Machine-learning estimates, not calculations

* orthorhombic YGe (001)/CsCl-type TlCl (100): ML-r²SCAN+rVV10 (remark: this method failed a lab check: work of separation) separation work 0.9 J/m²
* cubic FeNi3 (110)/cubic Ni3Ge (110): ML-r²SCAN+rVV10 separation work 5.7 J/m²
* P4/mbm V3B2(110) on P4/nmm LaSF(101): ML-r²SCAN+rVV10 (remark: this method failed a lab check: work of separation) separation work 2.1 J/m²
* cubic C (100)/cubic CsCl (100): ML-r²SCAN+rVV10 separation work 0.6 J/m²